Surrogate-model predictions

{"formula": "orthorhombic ZrPtGe(001)/tetragonal TaO2(100) stack", "xc": "surrogate r2SCAN+rVV10", "work of separation (WoS) [J m⁻²]": 1.5}
{"formula": "rhombohedral Ni3S2(10-11)/cubic SrHg(110) stack", "xc": "surrogate r2SCAN+rVV10", "work of separation (WoS) [J m⁻²]": 1.6}
{"formula": "Fm-3m Cu(100) on P6/mmm MgB2(10-10)", "xc": "surrogate r2SCAN+rVV10", "work of separation (WoS) [J m⁻²]": 3.3}
{"formula": "cubic CsH(110)/tetragonal CuInSe2(101) stack", "xc": "surrogate r2SCAN+rVV10", "work of separation (WoS) [J m⁻²]": 0.7}
{"formula": "rhombohedral AlF3(10-14)/cubic ZnSe(110) stack", "xc": "surrogate r2SCAN+rVV10", "work of separation (WoS) [J m⁻²]": 0.6}
{"formula": "Fm-3m Au(111) on Pnma SrRuO3(100)", "xc": "surrogate r2SCAN+rVV10", "work of separation (WoS) [J m⁻²]": 1.6}
{"formula": "Fm-3m NaF(100) on F-43m SiC(110)", "xc": "surrogate r2SCAN+rVV10", "work of separation (WoS) [J m⁻²]": 0.9}
{"formula": "hexagonal NdGa2(10-11)/hexagonal Tm(0001) stack", "xc": "surrogate r2SCAN+rVV10", "work of separation (WoS) [J m⁻²]": 2.6}
{"formula": "FeB-type ZrGe(010)/tetragonal PdHg(110) stack", "xc": "surrogate r2SCAN+rVV10", "work of separation (WoS) [J m⁻²]": 2.2}
{"formula": "face-centered cubic Au(111)/TiAl3-type NbGa3(101) stack", "xc": "surrogate r2SCAN+rVV10", "work of separation (WoS) [J m⁻²]": 2.7}
{"formula": "rhombohedral Y2C(0001)/pyrochlore Bi2Ir2O7(111) stack", "xc": "surrogate r2SCAN+rVV10", "work of separation (WoS) [J m⁻²]": 5.2}
{"formula": "cubic VH2(111)/tetragonal KAlF4(102) stack", "xc": "surrogate r2SCAN+rVV10", "remark": "this method failed a lab check: work of separation", "work of separation (WoS) [J m⁻²]": 0.3}
{"formula": "cubic YZn(110)/orthorhombic NaAlF4(010) stack", "xc": "surrogate r2SCAN+rVV10", "remark": "this method failed a lab check: work of separation", "work of separation (WoS) [J m⁻²]": 0.7}
{"formula": "Cmcm NiB(111) on P-4m2 AlInP2(100) [zincblende (110)]", "xc": "surrogate r2SCAN+rVV10", "remark": "this method failed a lab check: work of separation", "work of separation (WoS) [J m⁻²]": 1.5}
{"formula": "orthorhombic Cr3C2(001)/body-centered cubic Nb(110) stack", "xc": "surrogate r2SCAN+rVV10", "work of separation (WoS) [J m⁻²]": 5.2}
{"formula": "I4/mmm ZrH2(101) on C2/c BiO2(100)", "xc": "surrogate r2SCAN+rVV10", "remark": "this method failed a lab check: work of separation", "work of separation (WoS) [J m⁻²]": 2.5}
{"formula": "R-3m Sb(0001) on Pm-3m K3AuO(110)", "xc": "surrogate r2SCAN+rVV10", "remark": "this method failed a lab check: work of separation", "work of separation (WoS) [J m⁻²]": 0.3}
{"formula": "rhombohedral Pd20Te7(01-12)/tetragonal CuAu(001) stack", "xc": "surrogate r2SCAN+rVV10", "work of separation (WoS) [J m⁻²]": 2.9}
{"formula": "R-3m PtCoO2(0001) on R-3c AlF3(0001)", "xc": "surrogate r2SCAN+rVV10", "remark": "this method failed a lab check: work of separation", "work of separation (WoS) [J m⁻²]": 1.2}
{"formula": "cubic LuPd(110)/hexagonal Mg(10-10) stack", "xc": "surrogate r2SCAN+rVV10", "work of separation (WoS) [J m⁻²]": 1.7}
{"formula": "Fm-3m ThP(100) on R-3m NaTlO2(10-14)", "xc": "surrogate r2SCAN+rVV10", "remark": "this method failed a lab check: work of separation", "work of separation (WoS) [J m⁻²]": 2.9}
{"formula": "tetragonal Ta2Ni(110)/cubic PbF2(111) stack", "xc": "surrogate r2SCAN+rVV10", "remark": "this method failed a lab check: work of separation", "work of separation (WoS) [J m⁻²]": 2.4}
{"formula": "hexagonal MoC(10-10)/A15 W(110) stack", "xc": "surrogate r2SCAN+rVV10", "work of separation (WoS) [J m⁻²]": 5.8}
{"formula": "tetragonal MnAl(201)/cubic Cu3TaSe4(110) stack", "xc": "surrogate r2SCAN+rVV10", "remark": "this method failed a lab check: work of separation", "work of separation (WoS) [J m⁻²]": 1.5}